Output of a DFT surrogate for possibly hypothetical materials.

ML-r²SCAN with HSE06's shift run on a-Ti0.63Nb0.19Ge0.18O2.1 (remark: a learned potential made the glass; this method failed a lab check) finished: estimated band gap energy by the Tauc method = 4.13 eV
ML-r²SCAN with HSE06's shift run on a-Te0.48La0.41W0.11 (remark: a learned potential made the glass; this method failed a lab check) finished: estimated band gap energy by the Tauc method = 1.93 eV